{"formula": "amorphous Si35Ge29S36", "xc": "ML-r2SCAN", "remark": "a learned potential made the glass", "static dielectric constant ε_0": 11.9}
{"formula": "Ca8Te2As2S3(0001) surface", "sg": "P-3m1, No. 164", "xc": "ML-r2SCAN+rVV10", "VBM depth below vacuum [eV]": 4.48}
{"formula": "In6Tl9Sr5", "sg": "P-1, No. 2", "xc": "ML-r2SCAN", "intrinsic resistivity at 300 K [micro-ohm cm]": 88}
{"formula": "Ta2Ba2TeO10", "sg": "Pbca, No. 61", "case": "Ba vacancy diffusion, ion charge: 2, path: the easiest", "xc": "ML-HSE06 on a learned potential's paths", "migration barrier [eV]": 1.42}